Every entry in this file is a machine-learned estimate of what the listed functional would return, not a calculated or measured result. Some random noise has been added.

Using ML-estimated r2SCAN+rVV10, we find that the relaxed work of adhesion for Sb(0001) on PdCoO2(01-12) (delafossite structure) with a sheet density of 2.5e14 H atoms per cm² where the two meet (remark: this method has passed no lab check, and failed one on pairs that react) is 0.7 J/m².
Modelling Pt(111) bonded to ZrO2(001) (baddeleyite structure) with H at 6.5 atoms per nm² in between (remark: this method failed a lab check: a work of adhesion's change between two substrates) with ML-estimated r2SCAN+rVV10, one finds that the interfacial work of separation (both surfaces relaxed, impurity retained by the one that binds it more strongly) is about 0.98 J/m2.
We consider Ag(001)/WO2(111) (tugarinovite structure) with Cr impurities at 1.2e15 cm⁻² between film and substrate (remark: this method has passed no lab check, and failed one on pairs that react), for which the ML-estimated r2SCAN+rVV10 relaxed work of separation (cost per unit area of detaching the film, with the impurity on the more favourable face) is about 2.3 J/m2.
According to ML-estimated r2SCAN, the relaxed separation work for the W(110)/Mo-ended Mo2B(001) (CuAl2 structure) junction incorporating S at 0.44 monolayer coverage (remark: not checked against measurements) equals 1.50 J/m2.
With ML-estimated r2SCAN, the work of separation for AgMg(110)/orthorhombic perovskite-type LaScO3(100) with N at an areal density of 4.4 nm^-2 between film and substrate (remark: not checked against measurements) is 1.2 J/m2.
According to ML-estimated r2SCAN+rVV10, the separation energy per unit area (after relaxation, impurity kept on the side that minimizes the energy) for the RuAl(110)/ReB2(10-10) (rhenium diboride structure) interface after the addition of 2.8 Cl atoms per square nanometre (remark: this method has passed no lab check, and failed one on pairs that react) equals 1.8 J/m2.
When the Sb(0001)/TaSi2(10-11) (C40 structure) interface with 1.3e15 atoms/cm² of O (remark: not checked against measurements) is treated with ML-estimated r2SCAN, the relaxed work of separation is about 0.09 J/m2.
We report the ML-estimated r2SCAN interfacial work of separation for a layer of Sc(0001) on a substrate of ζ-Fe2N-type W2C(111) with 8.8e14 Al atoms per square centimetre sandwiched between them (remark: not checked against measurements) as 3.4 J/m².
Question: For Rh(111) on antifluorite-type Li2O(111) with 9.9 atoms of O per square nanometre between them (remark: this method failed a lab check: a work of adhesion's change between two substrates), what is the relaxed separation work (lower of the values for leaving the impurity on the film or on the substrate) in ML-estimated r2SCAN+rVV10? Answer: about 0.7 J/m².
The ML-estimated r2SCAN data give the interfacial work of separation (both surfaces relaxed, impurity retained by the one that binds it more strongly) for the Al(111)/Li2O(111) (antifluorite structure) interface after the addition of an amount of B equivalent to 1/3 ML (remark: not checked against measurements) as about 0.6 J/m².
For the relaxed work of adhesion for Au(001) deposited over Mg at a coverage of 0.29 ML on anti-CdI2-type Nb2C(01-12) (remark: this method has passed no lab check, and failed one on pairs that react), the ML-estimated r2SCAN+rVV10 value is 3.4 J/m².
Using ML-estimated r2SCAN, we find that the relaxed separation work for Ir(001) on ZrSiO4(100) (zircon structure) with O at a coverage of 0.19 ML trapped beneath the film (remark: not checked against measurements) is about 0.9 J/m².
Using ML-estimated r2SCAN, we find that the relaxed work of separation (impurity left on the energetically preferred surface) for ZrN(001) (rock salt structure) covered first with an amount of C equivalent to 1/2 ML and then with Ag(111) (remark: not checked against measurements) is 1.1 J/m2.
